# Approximate values from a learned model for materials that may not exist (not calculations)

ML-DFT (r2SCAN) run on crystalline MnCd/HfO2 interface (remark: a learned potential made the glass; this method failed a lab check) finished: effective gate work function φm,eff = 3.94 eV
ML-r2SCAN+rVV10 run on Y3Ti3Co4 (I4cm) finished: predicted energy gap = 0.00 eV